Surrogate-model predictions

Q: What does ML-estimated hybrid DFT (HSE06) give for Sr on Si's site next to interstitial Hf in HfSiO4 [I41/amd] (remark: shallow levels aren't counted)?
A: The charge-state transition level (+4/+3) under the CBM is 6.77 eV.

Task: estimate the ML-predicted hybrid DFT (HSE06) result for a Zn–Sc defect pair (Zn_Sn–Sc_Sn) in alpha-tin monoxide.
Answer: binding energy of the complex (neutral defects, isolated defects minus complex) 0.58 eV

Q: What does ML-hybrid DFT (HSE06) give for Ag on Si's site next to B on C's site in 4H-SiC [P63mc] (remark: shallow levels aren't counted)?
A: The charge-state transition level (0/-1) referenced to the VBM is 1.19 eV.

Q: What does ML-hybrid DFT (HSE06) give for C on O's site next to P on Al's site in alpha-Al2O3 [R-3c] (remark: shallow levels aren't counted)?
A: The charge-state transition level (+4/+2) referenced to the VBM is 2.13 eV.

Q: What does ML-predicted hybrid DFT (HSE06) give for Ca on Sr's site next to W on Ti's site in tetragonal SrTiO3 [I4/mcm] (remark: shallow levels aren't counted)?
A: The charge-state transition level (+1/0) referenced to the VBM is 3.32 eV.

Task: estimate the ML-estimated hybrid DFT (HSE06) result for a Nb–Ag defect pair (Nb_Zn–Ag_Zn) in zinc oxide.
Answer: binding energy of the complex ((Ag_Zn-Nb_Zn)[0] formed from Ag_Zn[-1] + Nb_Zn[+1], isolated defects minus complex) 0.66 eV

Q: What does estimated DFT (r2SCAN) give for Hf diffusing interstitially in calcium fluoride [Fm3̄m] (fluorite-type, doubly positive)?
A: The migration barrier is 2.4 eV.

Q: What does ML-predicted hybrid DFT (HSE06) give for a vacancy–Re defect pair (V_Ga–Re_Ga) in gallium phosphide?
A: The binding energy of the complex (p-type limit, EF = Ev, isolated defects minus complex) is 0.4 eV.

Q: What does surrogate hybrid DFT (HSE06) give for Cl on O's site next to a vacancy of In in bixbyite In2O3 [Ia-3] (remark: shallow levels aren't counted)?
A: The charge-state transition level (+2/+1) referenced to the VBM is 0.48 eV.

Q: What does ML-hybrid DFT (HSE06) give for a Ca–Ca defect pair (Ca_Hf–Ca_Hf) in monoclinic hafnia [P2₁/c]?
A: The binding energy of the complex (neutral defects, isolated defects minus complex) is 0.58 eV.

Task: estimate the ML-predicted hybrid DFT (HSE06) result for As on N's site next to Fe on B's site in BN [F-43m] (remark: shallow levels aren't counted).
Answer: charge-state transition level (0/-1) referenced to the VBM 3.95 eV

Task: estimate the ML-hybrid DFT (HSE06) result for a N–La defect pair (Nᵢ–La_Si) in silicon.
Answer: binding energy of the complex (neutral defects, isolated defects minus complex) 1.55 eV

Task: estimate the estimated hybrid DFT (HSE06) result for a Si–Cl defect pair (Siᵢ–Clᵢ) in disilicon dinitride oxide [Cmc2₁].
Answer: binding energy of the complex ((Clᵢ-Siᵢ)[-3] formed from Clᵢ[-1] + Siᵢ[-2], isolated defects minus complex) 0.07 eV

Task: estimate the ML-DFT (r2SCAN) result for As migration by the interstitial mechanism in BeO [P63mc] (wurtzite, charge 0).
Answer: migration barrier 1.21 eV

Q: What does ML-hybrid DFT (HSE06) give for a Te–C defect pair (Te_Se–C_Se) in zinc selenide?
A: The binding energy of the complex ((C_Se-Te_Se)[-2] formed from C_Se[-2] + Te_Se[0], isolated defects minus complex) is 0.3 eV.

Q: What does ML-estimated hybrid DFT (HSE06) give for a Si–Se defect pair (Si_Al–Se_As) in aluminum arsenide?
A: The binding energy of the complex (neutral defects, isolated defects minus complex) is 0.19 eV.

Task: estimate the estimated DFT (r2SCAN) result for Hf diffusing interstitially in gallium arsenide (singly positive).
Answer: migration barrier 1.99 eV

Q: What does estimated hybrid DFT (HSE06) give for a Zn–Mg defect pair (Zn_Y–Mg_Y) in bixbyite yttria (remark: shallow levels aren't counted)?
A: The charge-state transition level (+1/0) referenced to the VBM is 0.86 eV.

Q: What does ML-hybrid DFT (HSE06) give for a H–Ti defect pair (Hᵢ–Ti_Zn) in zinc telluride?
A: The binding energy of the complex ((Ti_Zn-Hᵢ)[+2] formed from Ti_Zn[+1] + Hᵢ[+1], isolated defects minus complex) is -0.12 eV.

Q: What does ML-hybrid DFT (HSE06) give for a Ni–vacancy defect pair (Niᵢ–V_O) in ceria (cerium dioxide) [Fm3̄m] (remark: shallow levels aren't counted)?
A: The charge-state transition level (+4/+3) referenced to the VBM is 1.8 eV.

Q: What does estimated hybrid DFT (HSE06) give for a N–Sr defect pair (Nᵢ–Sr_Ge) in rutile germania [P4₂/mnm] (remark: shallow levels aren't counted)?
A: The charge-state transition level (+3/+2) referenced to the VBM is 0.17 eV.

Task: estimate the surrogate hybrid DFT (HSE06) result for Ca on Al's site next to Mn on Al's site in wurtzite AlN [P63mc] (remark: shallow levels aren't counted).
Answer: charge-state transition level (+1/0) referenced to the VBM 1.17 eV

Task: estimate the ML-predicted hybrid DFT (HSE06) result for Ca on Ga's site next to Sc on Ga's site in wurtzite GaN [P63mc].
Answer: binding energy of the complex ((Ca_Ga-Sc_Ga)[0] formed from Ca_Ga[0] + Sc_Ga[0], isolated defects minus complex) 0.03 eV

Task: estimate the estimated hybrid DFT (HSE06) result for a Ni–Zn defect pair (Niᵢ–Zn_W) in tungstenite (tungsten disulfide) [P6₃/mmc] (remark: shallow levels aren't counted).
Answer: charge-state transition level (0/-1) referenced to the VBM 0.38 eV

Task: estimate the ML-hybrid DFT (HSE06) result for a Ti–Ag defect pair (Ti_Si–Ag_Zr) in zircon-type ZrSiO₄.
Answer: binding energy of the complex ((Ag_Zr-Ti_Si)[-2] formed from Ag_Zr[-2] + Ti_Si[0], isolated defects minus complex) 0.34 eV

Q: What does ML-estimated hybrid DFT (HSE06) give for a Ni–Ga defect pair (Niᵢ–Ga_P) in indium phosphide (remark: shallow levels aren't counted)?
A: The charge-state transition level (0/-1) referenced to the VBM is 1.01 eV.

Task: estimate the ML-estimated hybrid DFT (HSE06) result for Ca on Ga's site next to Re on In's site in InGaZnO4 [P2/m] (an ordered alloy).
Answer: binding energy of the complex ((Ca_Ga-Re_In)[0] formed from Ca_Ga[-1] + Re_In[+1], isolated defects minus complex) 0.48 eV

Task: estimate the surrogate hybrid DFT (HSE06) result for P on O's site next to interstitial H in beta-Ga2O3 [C2/m] (remark: shallow levels aren't counted).
Answer: charge-state transition level (+4/+2) referenced to the VBM 1.51 eV

Task: estimate the ML-hybrid DFT (HSE06) result for a S–Hf defect pair (S_C–Hf_C) in carbon [Fd3̄m].
Answer: binding energy of the complex ((Hf_C-S_C)[-1] formed from Hf_C[0] + S_C[-1], isolated defects minus complex) 1.51 eV

Q: What does estimated hybrid DFT (HSE06) give for a Cu–P defect pair (Cuᵢ–P_Si) in zinc-blende Si₀.₅Ge₀.₅ (an ordered alloy)?
A: The binding energy of the complex (p-type limit, EF = Ev, isolated defects minus complex) is -0.28 eV.

Q: What does ML-predicted DFT (r2SCAN) give for Mn diffusing interstitially in germanium (triply positive)?
A: The migration barrier is 0.65 eV.

Task: estimate the estimated hybrid DFT (HSE06) result for a Sb–Ga defect pair (Sb_Hf–Ga_Hf) in ordered Hf₀.₅Zr₀.₅O₂ [Pc] (an ordered alloy).
Answer: binding energy of the complex ((Ga_Hf-Sb_Hf)[-2] formed from Ga_Hf[-1] + Sb_Hf[-1], isolated defects minus complex) 0.12 eV